Estimates, from a fitted model

ML-estimated compression modulus [GPa]
Na2TeN2 31.1
Ti4Co5 172
Ca2ScAsO6 165
GaH3 8.8
Be4CdTe5 59
Sr8IrSi2O14 100
EuFe2As0.8P1.2 54
AlPdPt 203
LiCoIO6 [#149] 67
MoLaAlC 122
Hf2ClO 94
InAsO4 [#63] 81
LaTi 43.8
OsC2 379
CoIn2Te4 30.6
Mg0.4Fe0.6S 70